According to ML-r2SCAN+rVV10, a film of Nb3S4(10-10) on Th3N4(0001) has a dipole-induced potential shift at the interface of 0.55 eV.
At the ML-r2SCAN level, Ti3ZnGa4 (space group No. 53) shows a predicted energy gap including spin-orbit interaction of 0.00 eV.
At the ML-r2SCAN level, Li4CaSb2 (space group No. 166) shows an Eg (r2SCAN, no SOC) of 1.03 eV.
According to ML-r2SCAN with spin–orbit coupling, Na3PtF7 (space group No. 8) has a SOC-induced conduction-band spin splitting of 1.7 meV.
According to ML-r2SCAN+rVV10 shifted to the HSE06 gap, C8H14Ag2O12 (space group No. 14) has a direct absorption edge (α = 10 μm⁻¹) of 5.56 eV.
At the ML-r2SCAN level, Ca4MgBiPd4 (space group No. 193) shows a root-mean-square Fermi velocity of 4.88 ×10⁵ m/s.
According to ML-r2SCAN+rVV10 shifted to the HSE06 gap, C10H8CdClBr3O2 (space group No. 2) has a Δn at 589 nm of 0.30.
At the ML-r2SCAN level, Sr8Ga2Si19Sn2C8 (space group P-43m) shows a λ × ρ0 of 70 ×10⁻¹⁶ Ω m².
According to ML-r2SCAN+rVV10 with HSE06 band edges, the In2S3(001)/MgSiAs2(001) interface has a CBO (film − the substrate) of -0.95 eV.
According to ML-r2SCAN, K15Sc2Ga3Se6O9 (space group No. 5) has a mass-specific isochoric heat capacity at 298 K of 0.530 J/(g K).
At the ML-r2SCAN+rVV10 shifted to the HSE06 gap level, Ag2SbAs3Au6S12 (space group No. 131) shows an ideal solar cell efficiency for a 0.5 μm thick absorber with direct absorption only of 20.1 %.
At the ML-r2SCAN level, Rb2AgAuF12 (space group Pmm2) shows a universal anisotropy index A^U of 1.22.